Machine-learning estimates for possibly hypothetical materials

We ran ML-r²SCAN on tetragonal Ca2Pt7AlGe3 [I-4m2] and found that its imaginary dielectric function ε_2 (interband only) at 1 eV is 35.4.

We ran ML-r²SCAN on Ni2In2Rh [P4/mbm] and found that its imaginary dielectric function ε_2 (interband only) at 1 eV is 32.4.

When tetragonal ScAl4Co5 [P-4m2] is calculated with ML-r²SCAN, the imaginary dielectric function ε_2 (interband only) at 1 eV is 27.9.

We ran ML-r²SCAN on tetragonal SrRhIrSn2 [P4/nmm] and found that its imaginary dielectric function ε_2 (interband only) at 1 eV is 38.8.

We ran ML-r²SCAN on orthorhombic Pu16In2Cu3Rh [Pbcm] and found that its imaginary dielectric function ε_2 (interband only) at 1 eV is 52.1.

We ran ML-r²SCAN on tetragonal CaMg4In15 [P4/mmm] and found that its imaginary dielectric function ε_2 (interband only) at 1 eV is 81.

We ran ML-r²SCAN on cubic La9Co4Si6Pt4 [P-43m] and found that its imaginary dielectric function ε_2 (interband only) at 1 eV is 30.5.

We ran ML-r²SCAN on orthorhombic LaPd5Sb2 [Immm] and found that its imaginary dielectric function ε_2 (interband only) at 1 eV is 30.9.